Formula; Space group; System; Method; Remark; Result
C10H10N4OS; P-1, No. 2; (001)-oriented surface; ML-r2SCAN+rVV10; -; ionization energy 5.44 eV
amorphous Sb73Sc27 oxide; -; -; ML-DFT (r2SCAN); a learned potential made the glass; estimated gap with tail states 2.75 eV
LiCrHfSe4 (lithium chromium hafnium selenide); P2/m, No. 10; (10-1)-oriented surface; ML-DFT (r2SCAN); -; surface energy 0.37 J/m²
Sr4CaO5 (strontium calcium oxide); I4/m, No. 87; substitutional Gd on the Ca site (Gd_Ca); ML-r2SCAN with HSE06 band edges; "further charges may be stable; 4f levels left out"; transition level above valence band (+1/0) 4.92 eV
Mn4V7RuCl24; P21/c; -; ML-r2SCAN+rVV10; -; shear modulus 15.7 GPa
HfO2(100) [P4_2/nmc] on AgCl(110) [Fm-3m], fit 2; -; -; ML-r2SCAN+rVV10; this method failed a lab check; work of separation 1.15 J/m²
MgCdSe2 (magnesium cadmium selenide); P3m1, No. 156; substitutional vanadium on the Mg site; ML-r2SCAN+rVV10 with HSE06 band edges; further charges may be stable; transition level above valence band (+1/0) 1.53 eV
WSe2(0001) [P6_3/mmc] on TeO3(0001) [R-3c], fit 2; -; -; ML-r2SCAN+rVV10; this method failed a lab check; work of separation 0.75 J/m²
Pt(110) [Fm-3m] on a CuAlTe2(001) [I-42d] substrate; -; -; ML-r2SCAN+rVV10 with HSE06 band edges; this method failed a lab check; electron barrier 1.84 eV
glassy Al0.43Sn0.32In0.14Ga0.11Ox; -; -; ML-r2SCAN+rVV10; a learned potential made the glass; density 5.27 g/cm³
amorphous SiO2/HfO2 with a mixed-oxide dipole layer (75% Yb, 25% Ta); -; -; ML-DFT (r2SCAN); "a learned potential made the glass; this method failed a lab check; the HfO2 is largely crystalline"; threshold shift -0.171 V
BaTbNaS3 (barium terbium sodium sulfide); C2/m, No. 12; -; ML-DFT (r2SCAN); -; electronic permittivity by r2SCAN 4.85